{"compound": "K6As3Nb3O12(ScO3)4", "space_group": "P-62m", "method": "ML-HSE", "estimated band gap [eV]": 4.56}
{"compound": "Nb14.5Y11.8Hf6.6O67.1 glass", "method": "ML-r2SCAN+rVV10", "remark": "a learned potential made the glass", "density [g/cm³]": 5.85}
{"compound": "amorphous Ni88Al12", "method": "ML-r²SCAN", "remark": "a learned potential made the glass", "formation energy [eV/atom]": -0.05}
{"compound": "Fm-3m NaF(100)/Cmcm CaAg(001)", "method": "ML-r2SCAN+rVV10", "remark": "this method failed a lab check", "work of separation [J/m²]": 0.52}
{"compound": "TiAl/AlN(10-10)", "method": "ML-r²SCAN", "interface energy [J/m²]": 1.90}
{"compound": "monolayer GeS/graphite", "method": "ML-r2SCAN+rVV10 with HSE06 band edges", "remark": "this method failed a lab check", "electron barrier [eV]": 1.55}
{"compound": "LiScW2O8", "space_group": "C2/c", "method": "ML-r²SCAN", "hole mass [m_e]": 3.7}
{"compound": "Eu2BiI2", "space_group": "P-3m1", "method": "ML-r2SCAN+rVV10", "bulk modulus [GPa]": 18.2}